* amorphous Si17Ge10Te62Se11: ML-r²SCAN+D3 (remark: a learned potential made the glass) formation energy -0.01 eV/atom
* interface between lanthanum(111) and lithium niobate-structured lithium niobate (11$\bar{2}$0): ML-r²SCAN+rVV10 with HSE06 band edges electron barrier 0.58 eV
* rhodium monotelluride in contact with cadmium sulfide (0001): ML-r²SCAN with HSE06 band edges (remark: this method failed a lab check) electron barrier 0.24 eV
* Ga$_{0.11}$As$_{0.22}$Te$_{0.26}$Se$_{0.41}$ glass: ML-HSE06 (remark: a learned potential made the glass) estimated gap without tail states 1.67 eV